Estimated by a model fitted to DFT

compound & functional & remark & W$_{sep}$ [J m-2] \\
\hline
GdNbO$_{4}$(110)/Ba$_{2}$TiSi$_{2}$O$_{8}$(110) & estimated r2SCAN+rVV10 & - & 1.9 \\
TaB$_{2}$(10$\bar{1}$1)/BaAgSb(11$\bar{2}$0) & estimated r2SCAN+rVV10 & this method failed a lab check: work of separation & 1.4 \\
Ge$_{2}$As$_{2}$Te$_{5}$(0001)/K$_{2}$Pt(111) & estimated r2SCAN+rVV10 & - & 0.4 \\
PtSi(011)/YSF(0001) & estimated r2SCAN+rVV10 & this method failed a lab check: work of separation & 0.8 \\
IrO$_{2}$(100)/ScSi(010) & estimated r2SCAN+rVV10 & - & 4.2 \\
t-ZrO$_{2}$(001)/ZnP$_{2}$(001) & estimated r2SCAN+rVV10 & - & 0.8 \\
LaOBr(001)/AgTcO$_{4}$(001) & estimated r2SCAN+rVV10 & - & 0.4 \\
P63/mmc Re(0001) on P6/mmm Li3N(11-20) & estimated r2SCAN+rVV10 & this method failed a lab check: work of separation & 2.8 \\
Au(100)/PdGe(011) & estimated r2SCAN+rVV10 & - & 2.2 \\
ScAlO$_{3}$(110)/BaMg$_{2}$Sb$_{2}$(10$\bar{1}$1) & estimated r2SCAN+rVV10 & - & 1.1 \\
ZnGeAs$_{2}$(110)/cubic PbTiO$_{3}$(110) & estimated r2SCAN+rVV10 & - & 1.3 \\
HfSi(210)/SrGd$_{2}$O$_{4}$(001) & estimated r2SCAN+rVV10 & this method failed a lab check: work of separation & 1.1 \\